Note: every value here is a machine-learned estimate of the named method's result; none was calculated or measured. Some random noise has been added.

For a single N atom replacing Ge sitting between the MgGa2 film and the Ge(001) surface (remark: an idealized interface), the minimum segregation energy (interface minus semiconductor interior, at the most favourable site) at the surrogate r2SCAN level of theory is -2.9 eV.
Method: surrogate HSE06; property: stepwise interstitial binding energy; structure: the defect in silicon made by adding Mo at an interstitial site to a vacancy decorated with three N on adjacent substitutional sites (remark: all defects neutral); value: 1.6 eV.
In surrogate HSE06, the complex binding energy (sum of the two neutral formation energies minus that of the neutral pair) associated with Si containing an interstitial O atom and the Co interstitial as nearest neighbours is about 0.3 eV.
Here the neutral-state binding energy for the first-neighbour pair formed by interstitial F and one Pt atom in place of a host Si atom in silicon is given by surrogate HSE06 as 1.0 eV.
For the Sr(111)/C-ended tungsten carbide-type WC(0001) boundary decorated with B at a dose of 9.4e14 cm^-2 (remark: this method has passed no lab check, and failed one on pairs that react), we find the surrogate r2SCAN+rVV10 relaxed separation work (lower of the values for leaving the impurity on the film or on the substrate) to be about 2.2 J/m².
The surrogate HSE06 value of the interstitial binding energy (relative to the existing neutral cluster and a distant neutral interstitial, positive if bound) for the defect in germanium made by adding interstitial Hf to a vacancy decorated with four As on adjacent substitutional sites is 2.1 eV.
The short answer is that the surrogate HSE06 neutral-state binding energy for As substituting for Al directly beside one Mn atom in place of a host La atom in LaAlO3 is 1.26 eV.
Surrogate HSE06 | Sc2O3 containing Ta substituting for Sc and a single Si atom replacing Sc as nearest neighbours | binding energy (energy released when two neutral defects form a neutral pair) | -0.4 eV
For reference, the surrogate r2SCAN segregation energy for interstitial Cr at the Sb/Si(110) interface (remark: an idealized interface) is -0.2 eV.
With exchange and correlation described by surrogate r2SCAN+rVV10, the relaxed film-substrate work of separation for the Pb(001)-on-β-YF3-type YF3(001) interface carrying 2.3 atoms/nm² of Al (remark: this method failed a lab check: a work of adhesion's change between two substrates) is about 0.68 J/m².
Checked the surrogate HSE06 neutral-pair binding energy (positive when the pair is more stable than its separate neutral parts) for Sr occupying one Y site in the first coordination shell of interstitial Ta in bixbyite Y2O3 and got 4.9 eV.
Based on surrogate r2SCAN, the segregation energy per dopant atom for the O_i defect at the interface of ScRh3 on Si(001) (remark: an idealized interface) is estimated at about -1.14 eV.
The surrogate HSE06 value of the binding energy (energy released when two neutral defects form a neutral pair) for the nearest-neighbour configuration of Bi on the Sr sublattice and Pd occupying one Ti site in tetragonal SrTiO3 is about 2.67 eV.
